Surrogate-model predictions

hafnon (HfSiO₄), nearest-neighbor Ga_Si–Ti_Hf pair / ML-predicted HSE06 (remark: shallow levels aren't counted) / E(0/1-) - E_VBM: 0.8 eV
zinc-blende SiGe in F-43m, interstitial F next to interstitial O, an ordered alloy / ML-estimated HSE06 / complex binding energy for (Fᵢ-Oᵢ)¹⁺ from Fᵢ¹⁺ + Oᵢ⁰ (> 0 is attractive): 0.53 eV
SiC in F4̄3m, cubic, lanthanum–vacancy pair moving on the carbon sublattice, 3C, charge state +1 / ML-predicted r2SCAN / migration barrier: 6.21 eV
zircon (ZrSiO₄), nearest-neighbor P_O–Ti_Si pair / ML-estimated HSE06 / complex binding energy for (P_O-Ti_Si)¹⁺ from P_O¹⁺ + Ti_Si⁰ (> 0 is attractive): 0.63 eV
beta-Si₃N₄, nearest-neighbor Zr_Si–Hᵢ pair / ML-predicted HSE06 (remark: shallow levels aren't counted) / E_CBM - E(1+/1-): 2.77 eV
zinc-blende GaP in F4̄3m, cubic, nearest-neighbor Hf_Ga–Hᵢ pair / surrogate HSE06 (remark: shallow levels aren't counted) / E(2+/0) - E_VBM: 0.69 eV
2H-AlN, nearest-neighbor Ga_N–P_Al pair / ML-HSE06 / complex binding energy for (Ga_N-P_Al)⁴⁺ from Ga_N²⁺ + P_Al²⁺ (> 0 is attractive): -0.58 eV
MgO in Fm-3m, P on Mg's site next to interstitial H / surrogate HSE06 (remark: shallow levels aren't counted) / E(1-/2-) - E_VBM: 5.77 eV
m-ZrO₂, nearest-neighbor Ge_Zr–Zn_Zr pair / ML-HSE06 (remark: shallow levels aren't counted) / E(2-/4-) - E_VBM: 4.03 eV
Si2N2O in Cmc21, C on Si's site next to S on N's site / surrogate HSE06 (remark: shallow levels aren't counted) / E(1+/1-) - E_VBM: 4.14 eV
o-HfO₂ in Pca2₁, orthorhombic, nearest-neighbor Lu_Hf–W_Hf pair / ML-HSE06 (remark: shallow levels aren't counted) / E(1-/2-) - E_VBM: 4.98 eV
ordered Hf₀.₅Zr₀.₅O₂ in Pc, monoclinic, nearest-neighbor Cd_Hf–Oᵢ pair, ordered mixed crystal / estimated HSE06 (remark: shallow levels aren't counted) / E(0/2-) - E_VBM: 1.48 eV
cuprite Cu₂O, nearest-neighbor C_O–Fᵢ pair / ML-predicted HSE06 / complex binding energy for (C_O-Fᵢ)¹⁺ from C_O⁰ + Fᵢ¹⁺ (> 0 is attractive): 1.85 eV
2H-MoS2 in P63/mmc, Al on Mo's site next to Hf on Mo's site / surrogate HSE06 (remark: shallow levels aren't counted) / E(2-/3-) - E_VBM: 0.88 eV
GeO₂ in P4₂/mnm, tetragonal, interstitial platinum diffusion, rutile, charge state +2 / ML-predicted r2SCAN / migration barrier: 1.27 eV
hexagonal BN, nearest-neighbor F_N–Vac_N pair / surrogate HSE06 (remark: shallow levels aren't counted) / E(2+/1+) - E_VBM: 1.56 eV
diamond cubic Si, nearest-neighbor Sb_Si–Feᵢ pair / estimated HSE06 (remark: shallow levels aren't counted) / E(2+/1+) - E_VBM: 0.34 eV
alpha-quartz SiO₂ in P3₂21, trigonal, nearest-neighbor Ba_Si–Vac_Si pair / ML-HSE06 / complex binding energy for (Ba_Si-Vac_Si)⁴⁻ from Ba_Si²⁻ + Vac_Si²⁻ (> 0 is attractive): 0.74 eV
hexagonal GaN, nearest-neighbor Hf_Ga–Mo_Ga pair / ML-estimated HSE06 / complex binding energy for neutral pair from neutral constituents (> 0 is attractive): 0.34 eV
α-SnO in P4/nmm, I on O's site next to Mg on Sn's site / ML-HSE06 / complex binding energy for neutral pair from neutral constituents (> 0 is attractive): 0.71 eV
α-Al₂O₃, nearest-neighbor Sn_Al–Cuᵢ pair / ML-HSE06 (remark: shallow levels aren't counted) / E(3+/2+) - E_VBM: 2.14 eV
cubic Y2O3 in Ia-3, F on O's site next to Sc on Y's site / ML-HSE06 (remark: shallow levels aren't counted) / E_CBM - E(1+/0): 0.63 eV
zinc-blende InP, nearest-neighbor Lu_In–O_P pair / ML-estimated HSE06 / complex binding energy for E_F at midgap (> 0 is attractive): 0.52 eV
tetragonal SrTiO₃ in I4/mcm, tetragonal, nearest-neighbor Vac_Sr–Liᵢ pair / ML-predicted HSE06 / complex binding energy for E_F at midgap (> 0 is attractive): 0.81 eV